A fitted model's guesses for possibly hypothetical materials (not simulated directly)

compound	functional	remark	result
PbZrO₃/Ba₀.₅Sr₀.₅Zr₀.₂₅Sn₀.₇₅O₃ heterojunction on a (001) SrZr₀.₅Hf₀.₅O₃ substrate	an ML model of a dielectric-dependent hybrid + SOC	this method failed a lab check	electron barrier from PbZrO₃ into Ba₀.₅Sr₀.₅Zr₀.₂₅Sn₀.₇₅O₃ 0.11 eV
β-Al₁.₂₅In₀.₅Ga₀.₂₅O₃/β-(AlₓGa₁₋ₓ)₂O₃ (x = 0.25) heterojunction on a (001) β-Al₀.₅In₀.₂₅Ga₁.₂₅O₃ substrate	an ML model of a dielectric-dependent hybrid + SOC	this method failed a lab check	electron barrier from β-Al₁.₂₅In₀.₅Ga₀.₂₅O₃ into β-Al₀.₅Ga₁.₅O₃ -0.10 eV
β-Al₀.₅In₀.₂₅Ga₁.₂₅O₃/β-Al₁.₅In₀.₂₅Ga₀.₂₅O₃ heterojunction on a (010) β-Al₁.₂₅Ga₀.₇₅O₃ substrate	an ML model of a dielectric-dependent hybrid + SOC	this method failed a lab check	electron barrier from β-Al₀.₅In₀.₂₅Ga₁.₂₅O₃ into β-Al₁.₅In₀.₂₅Ga₀.₂₅O₃ 0.80 eV
KTaₓSb₁₋ₓO₃ (x = 0.75)/LaScO₃ heterojunction on a (001) Sr₀.₅Pb₀.₅HfO₃ substrate	an ML model of a dielectric-dependent hybrid + SOC	this method failed a lab check	electron barrier from KTa₀.₇₅Sb₀.₂₅O₃ into LaScO₃ 2.45 eV
Ba0.5Pb0.5TiO3/La0.5Bi0.5In0.5Y0.5O3 on Ba0.5Sr0.5HfO3(001)	an ML model of a dielectric-dependent hybrid + SOC	this method failed a lab check	electron barrier from Ba₀.₅Pb₀.₅TiO₃ into La₀.₅Bi₀.₅In₀.₅Y₀.₅O₃ 1.59 eV
La₀.₅Bi₀.₅Al₀.₂₅Sc₀.₇₅O₃/SrZrₓSn₁₋ₓO₃ (x = 0.75) heterojunction on a (001) BiInO₃ substrate	an ML model of a dielectric-dependent hybrid + SOC	this method failed a lab check	electron barrier from La₀.₅Bi₀.₅Al₀.₂₅Sc₀.₇₅O₃ into SrZr₀.₇₅Sn₀.₂₅O₃ 1.38 eV
SrₓPb₁₋ₓSnO₃ (x = 0.5)/BaₓPb₁₋ₓTiO₃ (x = 0.5) heterojunction on a (001) SrTiO₃ substrate	an ML model of a dielectric-dependent hybrid + SOC	this method failed a lab check	electron barrier from Sr₀.₅Pb₀.₅SnO₃ into Ba₀.₅Pb₀.₅TiO₃ -0.60 eV
La₀.₅Bi₀.₅Ga₀.₂₅Sc₀.₇₅O₃/PbTiₓGe₁₋ₓO₃ (x = 0.5) heterojunction on a (001) Ba₀.₅Sr₀.₅Hf₀.₇₅Sn₀.₂₅O₃ substrate	an ML model of a dielectric-dependent hybrid + SOC	this method failed a lab check	electron barrier from La₀.₅Bi₀.₅Ga₀.₂₅Sc₀.₇₅O₃ into PbTi₀.₅Ge₀.₅O₃ -0.59 eV
AgNbO₃/LaAlₓSc₁₋ₓO₃ (x = 0.25) heterojunction on a (001) SrTiO₃ substrate	an ML model of a dielectric-dependent hybrid + SOC	this method failed a lab check	electron barrier from AgNbO₃ into LaAl₀.₂₅Sc₀.₇₅O₃ 3.27 eV
SrZr0.5Hf0.5O3/PbHf0.5Ti0.5O3 on BaSnO3(001)	an ML model of a dielectric-dependent hybrid + SOC	this method failed a lab check	electron barrier from SrZr₀.₅Hf₀.₅O₃ into PbHf₀.₅Ti₀.₅O₃ -1.56 eV
Sr0.5Ca0.5Zr0.25Ti0.75O3/Ba0.5Pb0.5SnO3 on BaSnO3(001)	an ML model of a dielectric-dependent hybrid + SOC	this method failed a lab check	electron barrier from Sr₀.₅Ca₀.₅Zr₀.₂₅Ti₀.₇₅O₃ into Ba₀.₅Pb₀.₅SnO₃ -0.72 eV
β-Al0.75In0.5Ga0.75O3/β-AlGaO3 on β-Ga2O3(010)	an ML model of a dielectric-dependent hybrid + SOC	this method failed a lab check	electron barrier from β-Al₀.₇₅In₀.₅Ga₀.₇₅O₃ into β-AlGaO₃ 1.14 eV
β-(AlₓGa₁₋ₓ)₂O₃ (x = 0.25)/β-Al₁.₂₅In₀.₂₅Ga₀.₅O₃ heterojunction on a (001) β-Al₀.₇₅In₀.₂₅GaO₃ substrate	an ML model of a dielectric-dependent hybrid + SOC	this method failed a lab check	electron barrier from β-Al₀.₅Ga₁.₅O₃ into β-Al₁.₂₅In₀.₂₅Ga₀.₅O₃ 0.28 eV
BaSnO₃/Ba₀.₅Sr₀.₅Hf₀.₇₅Sn₀.₂₅O₃ heterojunction on a (001) KNbO₃ substrate	an ML model of a dielectric-dependent hybrid + SOC	this method failed a lab check	electron barrier from BaSnO₃ into Ba₀.₅Sr₀.₅Hf₀.₇₅Sn₀.₂₅O₃ 3.06 eV
La₀.₅Y₀.₅Sc₀.₇₅Lu₀.₂₅O₃/SrHfₓSn₁₋ₓO₃ (x = 0.75) heterojunction on a (001) CaZr₀.₅Hf₀.₅O₃ substrate	an ML model of a dielectric-dependent hybrid + SOC	this method failed a lab check	electron barrier from La₀.₅Y₀.₅Sc₀.₇₅Lu₀.₂₅O₃ into SrHf₀.₇₅Sn₀.₂₅O₃ -0.34 eV
BaHfₓSn₁₋ₓO₃ (x = 0.5)/KTaₓSb₁₋ₓO₃ (x = 0.5) heterojunction on a (001) BaSnO₃ substrate	an ML model of a dielectric-dependent hybrid + SOC	this method failed a lab check	electron barrier from BaHf₀.₅Sn₀.₅O₃ into KTa₀.₅Sb₀.₅O₃ -2.15 eV